A vanadium dopant on a gallium site in AuGaS2 in Cc was studied in ML-DD-RSH-CAM (remark: further charges may be stable), where its charge-state transition level (0/-1) referenced to the VBM equals 1.50 eV.
In on Sn's site in ZrNiSn in F-43m was studied in ML-DFT-HSE06 (remark: further charges may be stable), where its charge-state transition level (0/-1) referenced to the VBM equals 0.03 eV.
The point defect H_i in GaAsO4 in P3_121 was studied in ML-DFT-HSE06 (remark: further charges may be stable), where its charge-state transition level (0/-1) referenced to the VBM equals 4.31 eV.
Within ML-DFT-HSE06, the point defect V_Cd in Ag2CdO4 in I4_1/a (remark: further charges may be stable) is found to have a charge-state transition level (0/-1) referenced to the VBM of 1.01 eV.
Within ML-r²SCAN with HSE06 band edges, the point defect As_S in AgGaSiS4 in I-4 (remark: further charges may be stable) is found to have a charge-state transition level (0/-1) referenced to the VBM of 1.74 eV.
Within ML-DFT-HSE06, the point defect N_O in La2Pd2O5 in P4_2/m (remark: further charges may be stable) is found to have a charge-state transition level (0/-1) referenced to the VBM of 1.54 eV.
Cr on Zn's site in Ca2CuZn2P3 in P63/mmc was studied in ML-DFT-HSE06 (remark: further charges may be stable), where its charge-state transition level (0/-1) referenced to the VBM equals 0.25 eV.
A vanadium interstitial in CaV2O6 in Pbcn was studied in ML-r²SCAN with HSE06 band edges (remark: further charges may be stable), where its charge-state transition level (0/-1) referenced to the VBM equals 3.11 eV.
Within ML-r²SCAN with HSE06 band edges, the point defect V_Co in CoTaO4 in C2/m (remark: further charges may be stable) is found to have a charge-state transition level (0/-1) referenced to the VBM of 1.08 eV.
Within ML-r²SCAN with HSE06 band edges, the point defect Cr_Ga in GaAl2N3 in Cm (remark: further charges may be stable) is found to have a charge-state transition level (0/-1) referenced to the VBM of 3.90 eV.
Within ML-DD-RSH-CAM, Al on Ge's site in Sr2Mg2GeSi in P4mm (remark: further charges may be stable) is found to have a charge-state transition level (0/-1) referenced to the VBM of 0.07 eV.
Within ML-DFT-HSE06, the point defect V_Te in SrLaBiTe in F-43m (remark: further charges may be stable) is found to have a charge-state transition level (0/-1) referenced to the VBM of 1.10 eV.
Within ML-r²SCAN with HSE06 band edges, the point defect Ni_Zn in ZnGa2S4 in P-1 (remark: further charges may be stable) is found to have a charge-state transition level (0/-1) referenced to the VBM of 2.18 eV.
The point defect N_S in AgInSeS in Cc was studied in ML-r²SCAN with HSE06 band edges (remark: further charges may be stable), where its charge-state transition level (0/-1) referenced to the VBM equals 0.49 eV.
Within ML-r²SCAN with HSE06 band edges, Fe on In's site in Cu2InGaS4 in I-4 (remark: further charges may be stable) is found to have a charge-state transition level (0/-1) referenced to the VBM of 1.10 eV.
Within ML-DFT-HSE06, the point defect Bi_S in olivine-type MgAl2S4 (remark: further charges may be stable) is found to have a charge-state transition level (0/-1) referenced to the VBM of 2.43 eV.
Within ML-r²SCAN with HSE06 band edges, the point defect V_Nb in Sr2InNbO6 in Fm-3m (remark: further charges may be stable) is found to have a charge-state transition level (0/-1) referenced to the VBM of 1.82 eV.
Within ML-r²SCAN with HSE06 band edges, the point defect F_S in SrFeSbSSe2 in P2_1/m (remark: further charges may be stable) is found to have a charge-state transition level (0/-1) referenced to the VBM of 0.88 eV.
Within ML-DFT-HSE06, the point defect Fe_V in BiVO4 in I4_1/a (remark: further charges may be stable) is found to have a charge-state transition level (0/-1) referenced to the VBM of 0.93 eV.
The point defect Cr_Sr in delta-SrSiO3 was studied in ML-r²SCAN with HSE06 band edges (remark: further charges may be stable), where its charge-state transition level (0/-1) referenced to the VBM equals 5.24 eV.
Within ML-DD-RSH-CAM, the point defect V_O in C8H12F2O4 in Pc (remark: further charges may be stable) is found to have a charge-state transition level (0/-1) referenced to the VBM of 8.08 eV.
The point defect Ru_Mg in MgCN2 in R-3m was studied in ML-r²SCAN with HSE06 band edges (remark: further charges may be stable), where its charge-state transition level (0/-1) referenced to the VBM equals 3.77 eV.
The point defect Ba_Ga in GaN in P4_2/mnm was studied in ML-DFT-HSE06 (remark: further charges may be stable), where its charge-state transition level (0/-1) referenced to the VBM equals 1.09 eV.
O on P's site in IrP2 in P21/c was studied in ML-DD-RSH-CAM (remark: further charges may be stable), where its charge-state transition level (0/-1) referenced to the VBM equals 0.97 eV.